La3AuSiS7 (P63), at 300 K
functional: ML-r2SCAN+rVV10
isotopically pure κ_ph: 2.50 W m-1 K-1

CaMgTiGeN4 (Pmn21), at 300 K
functional: ML-r2SCAN meta-GGA
isotopically pure κ_ph: 17.6 W m-1 K-1

VO(OH) (#14), for T = 300 K
functional: ML-r2SCAN+U
isotopically pure κ_ph: 17.5 W m-1 K-1

Ga2Al4O9 (#2), for T = 300 K
functional: ML-r2SCAN meta-GGA
isotopically pure κ_ph: 16.2 W m-1 K-1

CaAl2Te4 (#66), for T = 300 K
functional: ML-r2SCAN+rVV10
isotopically pure κ_ph: 1.45 W m-1 K-1

CdGaAsSe (#160), temperature: 300
functional: ML-r2SCAN+rVV10
lattice contribution to the thermal conductivity at 300 K (directional average, single isotope per element, r2SCAN + BTE): 9.1 W m-1 K-1

TlPbAlF6 (Imma), at 300 K
functional: ML-r2SCAN meta-GGA
isotopically pure κ_ph: 0.82 W m-1 K-1

La2LuH3O3 (#3), temperature: 300
functional: ML-r2SCAN meta-GGA
lattice contribution to the thermal conductivity at 300 K (directional average, single isotope per element, r2SCAN + BTE): 8.2 W m-1 K-1

Cs2ZnSnS4 (#7)
functional: ML-r2SCAN meta-GGA
lattice contribution to the thermal conductivity at 300 K (directional average, single isotope per element, r2SCAN + BTE): 0.49 W m-1 K-1

B5As4N (#119), temperature: 300
functional: ML-r2SCAN meta-GGA
lattice contribution to the thermal conductivity at 300 K (directional average, single isotope per element, r2SCAN + BTE): 211 W m-1 K-1

Tl2HfF6 (#164), for T = 300 K
functional: ML-r2SCAN meta-GGA
isotopically pure κ_ph: 0.55 W m-1 K-1

ordered Ta0.25Nb0.75CuO3 (#5), for T = 300 K
functional: ML-r2SCAN meta-GGA
isotopically pure κ_ph: 1.70 W m-1 K-1